Output of a DFT surrogate

ML-r2SCAN predicts that Zr3Co2Ga (P4/mmm) has a daylight through a 10 nm film of 20.2 %. ML-r2SCAN predicts that Au4BiC2 (Cmcm) has a daylight through a 10 nm film of 28.9 %. ML-r2SCAN gives Lu3Mg6InGe3 (P3m1) a daylight through a 10 nm film of 18.3 %. ML-r2SCAN gives LaPd5InP2 (P4/mmm) a daylight through a 10 nm film of 29.3 %. ML-r2SCAN gives Lu2Ni2B2CN (P4mm) a daylight through a 10 nm film of 33.5 %. ML-r2SCAN predicts that Y3Zr3Au2Al (P-62m) has a daylight through a 10 nm film of 27.3 %. ML-r2SCAN gives Y6Cu7Rh (C2) a daylight through a 10 nm film of 33.6 %. ML-r2SCAN gives Y2GaIr (P4/mmm) a daylight through a 10 nm film of 28.1 %. ML-r2SCAN gives AgAu4TeSb2 (P4mm) a daylight through a 10 nm film of 18.8 %. ML-r2SCAN predicts that Pd3Bi (Pmmn) has a daylight through a 10 nm film of 24.2 %. ML-r2SCAN predicts that As6ZnSb (Amm2) has a daylight through a 10 nm film of 24.0 %. ML-r²SCAN+rVV10 predicts that SrLa5P6 (C2/m) has a daylight through a 10 nm film of 54.8 %. ML-r2SCAN gives Sc2NS (P63/mmc) a daylight through a 10 nm film of 55.4 %. ML-r2SCAN predicts that Al2Mn3Zr2 (Cmmm) has a daylight through a 10 nm film of 21.9 %. ML-r2SCAN predicts that MgRhY (P-6m2) has a daylight through a 10 nm film of 22.8 %. ML-r²SCAN+rVV10 gives Zr7In8Cu7Te29 (Cm) a daylight through a 10 nm film of 39.0 %.